Estimated by a model fitted to DFT

At the ML-predicted r²SCAN+rVV10 level, Pt2Ge3(100) with a ScGe(001) overlayer shows an interface separation energy of 2.49 J/m^2.